Note: every value here is a machine-learned estimate of the named method's result; none was calculated or measured. Some random noise has been added.

What does ML-estimated DFT-HSE06 give for the binding energy of the added interstitial of the defect in germanium made by adding the N_i defect to the vacancy-dopant cluster P3V (remark: all defects neutral)? about 2.0 eV.
Evaluating the complex binding energy (energy released on pairing) for neutral defects for a C(Ge)-Nb(Ge) pair in Ge with ML-estimated DFT-HSE06 gives 1.30 eV.
Estimated binding energy of the complex (> 0 is attractive) for neutral defects for a nearest-neighbor Be_Ge–Fe_Ge pair in zincblende Si0.5Ge0.5 (compositionally ordered alloy) (ML-estimated DFT-HSE06): 0.55 eV.
Turning to a complex of silicon-site yttrium and silicon-site scandium in zinc-blende SiGe (ordered alloy structure), the ML-estimated DFT-HSE06 binding energy Eb (energy cost of separating the pair) for neutral pair from neutral constituents amounts to 1.5 eV.
For Cu replacing Si neighboring Sr replacing Si in zinc-blende SiGe (an ordered alloy), the binding energy (neutral defects, isolated defects minus complex) expected from ML-estimated DFT-HSE06 is 0.95 eV.
We consider the Ta(i)-Ni(Ge) associate in Ge, for which the ML-estimated DFT-HSE06 binding energy (positive if they attract) (between neutral defects) is 2.4 eV.
According to ML-estimated DFT-HSE06, the binding energy (positive if they attract) (between neutral defects) for a pair made of an interstitial iron atom and an interstitial zirconium atom in Ge equals 1.88 eV.
Method: ML-estimated DFT-HSE06; property: binding energy (positive if they attract) (between neutral defects); structure: Cd on Si's site next to In on Si's site in zinc-blende SiGe (F-43m, an ordered alloy); value: about 0.54 eV.
As for the Cr_Ge–Cu_Ge center in zinc blende Si0.5Ge0.5 (F-43m, no. 216, ordered arrangement of the alloy atoms), the binding energy (positive if they attract) (between neutral defects) with ML-estimated DFT-HSE06 comes out at 0.47 eV.
Based on ML-estimated DFT-HSE06, the binding energy (positive if they attract) (between neutral defects) for the hafnium-vacancy pair (Hf_Ge–Vac_Si) in zinc blende Si0.5Ge0.5 (chemically ordered alloy) is estimated at 2.1 eV.
For reference, the ML-estimated DFT-HSE06 binding energy Eb for neutral defects (positive = bound) for an interstitial Cl atom paired with an interstitial Cr atom (Cl(i)–Cr(i)) in Si-I is about 0.7 eV.
ML-estimated DFT-HSE06 | the Ta_i defect added to the Bi3V cluster in diamond cubic Si | sequential binding energy (energy with which the preformed neutral cluster holds one further neutral interstitial) | 1.3 eV
The ML-estimated DFT-HSE06 result for the binding energy Eb for neutral pair from neutral constituents (> 0 is attractive) of the Sc_Si–Ru_i complex in zincblende Si0.5Ge0.5 (long-range-ordered alloy) is 1.52 eV.
Using ML-estimated DFT-HSE06, we find that the trap binding energy (last interstitial only, all species neutral, positive if trapped) for the vacancy-dopant cluster SnV in diamond cubic Si (Fd-3m, No. 227) after capturing an interstitial Cu atom is about 3.5 eV.
